InGaP (In content 62.5%)/In$_{0.875}$Ga$_{0.125}$As$_{0.6875}$P$_{0.3125}$ heterojunction grown on InP(001)
functional: ML-HSE06 + SOC
remark: this method failed a lab check
conduction-band edge of In$_{0.875}$Ga$_{0.125}$As$_{0.6875}$P$_{0.3125}$ above that of In$_{0.625}$Ga$_{0.375}$P: -0.4 eV